{"formula": "monoclinic Ca3MgS6Se2", "sg": "#11", "xc": "ML-r2SCAN", "static relative permittivity": 15.5}
{"formula": "monoclinic Mn4Se4Te4TiZr", "sg": "#12", "xc": "ML-r2SCAN+rVV10", "bulk modulus B0 [GPa]": 50.5}